Surrogate-model predictions

ML-predicted HSE06 predicts that Co on C's site next to interstitial Cr in 4H-SiC (P63mc) has an energy gain upon Co_C(-1) + Cr_i(0) → Co_C–Cr_i(-1) of 1.22 eV.